props['Li0.88P3O0.61N3.39']['ML-estimated Debye temperature'] = '644 K'
props['B<sub>0.9</sub>Mo<sub>5</sub>P<sub>2.1</sub>']['ML-estimated Debye temperature'] = '429 K'
props['DyRu2SiN']['ML-estimated Debye temperature'] = '361 K'
props['V<sub>0.71</sub>Zn<sub>2.29</sub>']['ML-estimated Debye temperature'] = '395 K'
props['HfNi<sub>2</sub>Ga<sub>4</sub>']['ML-estimated Debye temperature'] = '329 K'
props['Yb<sub>4</sub>As<sub>7</sub>Ir<sub>8</sub>']['ML-estimated Debye temperature'] = '234 K'
props['Mn<sub>2</sub>Cu<sub>3</sub>Si']['ML-estimated Debye temperature'] = '436 K'
props['TmRuGa']['ML-estimated Debye temperature'] = '251 K'
props['P6<sub>3</sub>/mmc Ta<sub>2</sub>V<sub>3.62</sub>Si<sub>0.38</sub>']['ML-estimated Debye temperature'] = '428 K'
props['Ru<sub>1.4</sub>Nb<sub>0.6</sub>']['ML-estimated Debye temperature'] = '381 K'
props['Ru<sub>0.98</sub>Se<sub>2</sub>I<sub>0.02</sub>']['ML-estimated Debye temperature'] = '416 K'
props['Zr3Co4Ge4']['ML-estimated Debye temperature'] = '476 K'